Machine-learning estimates for known or invented materials (not simulated directly):

[ML-DFT-r2SCAN] NaLi4Mg4Zn5BeGa5Te20 [I-4]: K0 = 37.1 GPa
[ML-DFT-r2SCAN] Ti3Nb9As2C8 [P4/nbm, no. 125]: electron-phonon resistivity at 300 K = 55 μΩ·cm
[ML-HSE06+SOC] Hg0.375Cd0.125Mg0.5Te/CdxMg1−xTe (x = 0.5) interface, (110) orientation, at the in-plane lattice constant of CdTe (remark: this method failed a lab check): barrier height for electrons going from Hg0.375Cd0.125Mg0.5Te to Cd0.5Mg0.5Te = 0.53 eV
[ML-HSE06+SOC] Al0.1875Ga0.8125As0.0625P0.9375/Si0.78125Ge0.125Sn0.09375 interface, (001) orientation, at the in-plane lattice constant of Si0.5Ge0.5 (remark: this method failed a lab check): barrier height for holes going from Al0.1875Ga0.8125As0.0625P0.9375 to Si0.78125Ge0.125Sn0.09375 = -0.52 eV
[ML-r2SCAN+rVV10] InGaSi2Sn2Sb2 [I-42d, no. 122]: K0 = 56 GPa
[ML-r2SCAN+rVV10] Zn3SrO4 (zinc strontium oxide) [Pmn21, no. 31]: isotopically pure average lattice thermal conductivity at 300 K (r2SCAN, BTE) = 6.0 W/m-K
[ML-r2SCAN+rVV10 with HSE06 band edges] trigonal SnSe2(0001) with a cubic BAs(110) overlayer: barrier height for holes going from BAs to SnSe2 = 0.56 eV
[ML-DFT-r2SCAN] 42.6Ga2O3–45SnO2–12.4In2O3 glass (mol%) (remark: a learned potential made the glass): static dielectric constant ε0 = 13.3